# Learned estimates of DFT results for possibly hypothetical materials

ordered Zn₀.₅Cd₀.₅S (No. 31)
functional: ML-HSE06
electronic permittivity: 5.18

Sr₃Ga₂N₄ (No. 15)
functional: ML-r2SCAN
electronic permittivity: 5.76

Rb2CdSnTeSeS2 (Cm)
functional: ML-r²SCANh
electronic permittivity: 4.54

AsCo₂O₄ (No. 15)
functional: ML-HSE06
electronic permittivity: 4.37